Estimates, from a fitted model

# ML-estimated band gap [eV]; ML-estimated formation enthalpy [eV per atom]; ML-estimated bulk modulus [gigapascals]; ML-estimated heat conductivity [W/(cm K)]
Zn2NCl0.3Br0.7 is 3.11 -0.68 72 0.0315
AlAs0.7P0.3 is 2.15 -0.67 79 0.299
Li2Ge2Zn3Te8 is 0.93 -0.48 29.7 0.0185
I6K2Se is 1.32 -0.69 14.0 0.00497
Au2In4Te7 is 0.74 -0.30 31.0 0.0099
K0.92Cs0.08Cl is 8.29 -2.27 17.7 0.0346
Al2MgSe4 is 3.46 -1.24 44.3 0.0254
Cs2V2H2O6.79Se0.21 is 2.32 -2.06 26.2 0.0096
K0.92Cs0.08InO2 is 3.76 -1.86 96 0.0445
Ba0.95Sr0.05SbClO2 is 3.63 -2.32 40.3 0.0127
CsSc0.06Y0.94ZnO3 is 4.35 -2.65 79 0.0159
Pr2P0.8N0.2H2Cl is 1.74 -1.48 58 0.0171
Li3P0.95Ta0.05S4 is 3.37 -1.10 31.2 0.0255
Ag2GaYbO4 is 3.02 -1.94 126 0.0330
Zn4MgTe4Se is 2.36 -0.74 51 0.0276
Ta2Tl2.97K0.03CuSe12 is 0.89 -0.48 26.2 0.0067
SrZr0.96Fe0.04O3 is 3.97 -3.60 156 0.0462
tetragonal Ag0.05Cu0.95GaSSe (I-42d, no. 122) is 2.09 -0.64 76 0.0274
K0.4Cs1.6PtI6 is 1.27 -0.90 13.3 0.0051
LuCsSe2 is 3.13 -1.93 40.6 0.0171
Zn0.75In2.1Ag0.2Te3.84S0.16 is 1.06 -0.45 30.5 0.0102
In1.47Cu0.53Se2.6 is 1.04 -0.58 38.1 0.0253
R3c Ag3SeN3 is 2.03 0.49 35.9 0.0070
NaV4Ag11O16 is 2.10 -1.26 70 0.0075